Properties predicted by machine learning for real and hypothetical materials (not first-principles results):

Formula & Space group & System & Method & Surface energy [J/m²] \\
\hline
Sr4Cd3Si5 & P-6m2 & (11-20) surface & ML-r2SCAN meta-GGA & 0.80 \\
BaAlP & C2/m, No. 12 & (11$\bar{2}$) facet & ML-r2SCAN meta-GGA & 0.56 \\
Pd5Pb & P-3m1 & (11-20) surface & ML-r2SCAN meta-GGA & 1.30 \\
CuAu$_{6}$Zn$_{2}$ & C2/m, No. 12 & (11$\bar{3}$) facet & ML-r2SCAN meta-GGA & 0.94 \\
InNbO$_{4}$ & I4$_{1}$md, No. 109 & (110) facet & ML-r2SCAN meta-GGA & 0.98 \\
KCu2Au3 & P6/mmm & (0001) surface & ML-r2SCAN meta-GGA & 0.89 \\
Li3Sc2PaS6 & C2/m & (001) surface & ML-r2SCAN meta-GGA & 0.50 \\
TiNb$_{4}$Al & P2$_{1}$/m, No. 11 & (111) facet & ML-r2SCAN+rVV10 & 2.53 \\
Sr5Sn2P & I4/mcm & (112) surface & ML-r2SCAN+rVV10 & 0.67 \\
InCuZn4 & P-6m2 & (10-10) surface & ML-DFT (PBEsol) & 0.81 \\
MgMn3O7 & P-1 & (010) surface & ML-r2SCAN meta-GGA & 0.97 \\
Zn$_{3}$SeS$_{2}$ & Cmc2$_{1}$, No. 36 & (110) facet & ML-r2SCAN+rVV10 & 0.57 \\